Machine-learning estimates for known or invented materials (not calculations):

ML-hybrid DFT (HSE06) predicts that As on N's site in La2GaN3 in C2/c (remark: further charges may be stable) has an ε(0/1-) − Ev of 2.4 eV.

ML-r2SCAN with HSE06 band edges predicts that a Dy substitutional on Hf in Hf7TiO16 in P1, no. 1 (remark: further charges may be stable; 4f levels left out) has an ε(0/1-) − Ev of 0.8 eV.

ML-DD-RSH-CAM gives a N substitutional on Se in BaAg2SnSe4 in I222, no. 23 (remark: further charges may be stable) an ε(0/1-) − Ev of 0.1 eV.

ML-hybrid DFT (HSE06) predicts that a Fe-on-vanadium antisite defect in iron vanadate in I4_1/a, no. 88 (remark: further charges may be stable) has an ε(0/1-) − Ev of 1.2 eV.

ML-hybrid DFT (HSE06) gives Li on Sr's site in SrTi5O11 in P21/c (remark: further charges may be stable) an ε(0/1-) − Ev of 0.9 eV.

ML-r2SCAN with HSE06 band edges gives O vacancy in Lu2O3 in Ia-3 (remark: further charges may be stable) an ε(0/1-) − Ev of 5.4 eV.

ML-r2SCAN+rVV10 with HSE06 band edges gives Co on Ga's site in Cd4Ga4Sb4SeS3 in R3m (remark: further charges may be stable) an ε(0/1-) − Ev of 0.2 eV.

ML-DD-RSH-CAM gives a Li substitutional on Zn in zinc aluminate in Fd-3m, no. 227 (remark: further charges may be stable) an ε(0/1-) − Ev of 2.1 eV.

ML-hybrid DFT (HSE06) gives a vanadium substitutional on Lu in lutetium niobate in C2/c, no. 15 (remark: further charges may be stable) an ε(0/1-) − Ev of 3.7 eV.

ML-r2SCAN with HSE06 band edges predicts that the Sr vacancy in Sr8CaZnO10 in C2/m, no. 12 (remark: further charges may be stable) has an ε(0/1-) − Ev of 0.9 eV.

ML-hybrid DFT (HSE06) gives Cl on O's site in YCuO2 in P63/mmc (remark: further charges may be stable) an ε(0/1-) − Ev of 2.9 eV.

ML-r2SCAN with HSE06 band edges gives the S vacancy in Cu2Al2TeS3 in C2, no. 5 (remark: further charges may be stable) an ε(0/1-) − Ev of 1.8 eV.

ML-DD-RSH-CAM gives a K substitutional on Ba in BaMgAsF in P4/nmm, no. 129 (remark: further charges may be stable) an ε(0/1-) − Ev of 0.1 eV.

ML-r2SCAN+rVV10 with HSE06 band edges predicts that a vanadium substitutional on Si in Cu2CdSiTe2Se2 in Fmm2, no. 42 (remark: further charges may be stable) has an ε(0/1-) − Ev of 0.6 eV.

ML-DD-RSH-CAM gives the Se vacancy in Sn3TeSe2 in P-1, no. 2 (remark: further charges may be stable) an ε(0/1-) − Ev of 0.4 eV.

ML-r2SCAN+rVV10 with HSE06 band edges gives a S-on-Hf antisite defect in Mn2Hf3S8 in C2/m, no. 12 (remark: further charges may be stable) an ε(0/1-) − Ev of 1.0 eV.

ML-hybrid DFT (HSE06) gives Sb on La's site in LaOF in P4/nmm (remark: further charges may be stable) an ε(0/1-) − Ev of 4.4 eV.

ML-r2SCAN with HSE06 band edges predicts that a Mg substitutional on Al in Ga3AlP4 in I-42m, no. 121 (remark: further charges may be stable) has an ε(0/1-) − Ev of 0.1 eV.

ML-r2SCAN with HSE06 band edges predicts that a La-on-Mg antisite defect in La3MgInSe7 in P6_3, no. 173 (remark: further charges may be stable) has an ε(0/1-) − Ev of 2.3 eV.

ML-r2SCAN with HSE06 band edges predicts that As on Ge's site in Ca2Ge in Pnma (remark: further charges may be stable) has an ε(0/1-) − Ev of 0.9 eV.

ML-DD-RSH-CAM predicts that a Ca-on-Sb antisite defect in CaLiSbTe3 in P2_1/m, no. 11 (remark: further charges may be stable) has an ε(0/1-) − Ev of 0.0 eV.

ML-DD-RSH-CAM gives the Ag vacancy in Ag2MgGeSe4 in I-42m, no. 121 (remark: further charges may be stable) an ε(0/1-) − Ev of 0.1 eV.

ML-DD-RSH-CAM gives the N vacancy in aluminum nitride in Fm-3m, no. 225 (remark: further charges may be stable) an ε(0/1-) − Ev of 5.6 eV.

ML-hybrid DFT (HSE06) predicts that interstitial H in WS2 in P63/mmc (remark: further charges may be stable) has an ε(0/1-) − Ev of 1.4 eV.

ML-hybrid DFT (HSE06) gives an Al substitutional on Si in Be2Si2As3P in C2, no. 5 (remark: further charges may be stable) an ε(0/1-) − Ev of 0.0 eV.

ML-hybrid DFT (HSE06) gives an Y-on-La antisite defect in La2YGaO6 in P2_1/c, no. 14 (remark: further charges may be stable) an ε(0/1-) − Ev of 5.4 eV.

ML-r2SCAN with HSE06 band edges gives a N substitutional on Te in magnesium telluride in P6_3mc, no. 186 (remark: further charges may be stable) an ε(0/1-) − Ev of 0.5 eV.

ML-hybrid DFT (HSE06) gives a W substitutional on Ta in natrotantite (Na2Ta4O11) (remark: further charges may be stable) an ε(0/1-) − Ev of 4.2 eV.

ML-r2SCAN with HSE06 band edges predicts that a Ce substitutional on Ge in Be2GeSiAs4 in I-4, no. 82 (remark: further charges may be stable) has an ε(0/1-) − Ev of 0.7 eV.

ML-r2SCAN with HSE06 band edges predicts that Zn on Sc's site in CuScO2 in P63/mmc (remark: further charges may be stable) has an ε(0/1-) − Ev of 0.5 eV.

ML-hybrid DFT (HSE06) gives a K substitutional on Ba in BaAuOF in Cmme, no. 67 (remark: further charges may be stable) an ε(0/1-) − Ev of 0.1 eV.

ML-r2SCAN with HSE06 band edges gives a Mg substitutional on Ra in RaTi2O5 in Pnma, no. 62 (remark: further charges may be stable) an ε(0/1-) − Ev of 4.3 eV.